Estimates, from a fitted model

Columns: ML-estimated volume modulus [gigapascals]; ML-estimated average volume per atom [Å³]; ML-estimated Debye temperature θ_D [K]; ML-estimated linear thermal expansion coefficient [ppm/°C]; ML-estimated ΔH_f [eV per atom]
Ti3Fe8Cu | 160 12.58 443 12.4 -0.20
Zr15Si4 (space group I-43d) | 110 20.8 334 8.6 -0.56
SrMnF9 (space group P63/mmc) | 28 13.48 262 21.2 -2.44
Zn6Ti | 100 15.27 356 17.2 -0.17
P2RuS7 | 19 22.8 225 16.1 -0.35
SrEu2NiO5 | 130 13.23 368 10.7 -2.88
Sc3LaO6 | 170 12.56 583 9.5 -3.91
Sc2Sn2S7 | 42 22.3 282 10.6 -1.25
Zr3Se4 | 76 22.3 283 11.8 -1.54
La2SnPd2 | 73 24.3 206 14.4 -0.93
TaNbCr2Pt2O10 | 190 11.37 428 6.0 -2.11
Ir0.08Cu0.92 | 160 12.03 324 14.7 0.02
K0.01Na0.99Ge | 22 25.8 232 33.8 -0.18
Cr4CoAgO8 | 190 10.72 480 7.5 -2.01
Os0.9Sb0.1N2 | 280 10.33 442 3.6 0.34
silicon dicarbide (SiC2) | 240 9.37 1185 2.4 -0.16
CaBe2Ga2N4 (space group Cm) | 150 10.45 645 8.3 -0.95
Pr6N5 | 110 18.53 314 10.2 -1.49
YbZn2Bi2 (space group P-3m1) | 46 27.3 164 15.5 -0.41
SnI3 | 9 43.1 98.9 31.7 -0.42
RbHCl2 | 14 26.1 179 39.7 -1.54
V2.4Mn0.6O4 | 170 10.51 517 8.7 -2.50
NaRb3(RhO3)2 | 42 17.37 244 22.7 -1.36
SmHWO5 | 100 12.09 353 10.2 -2.60